| Compound | Space group | Theory | Debye temperature of the mean phonon frequency [K] |
|---|---|---|---|
| Sc₂Co₃Zn | R3̄m | ML-r2SCAN | 349 |
| CsHoO2 | P63/mmc | ML-r2SCAN | 436 |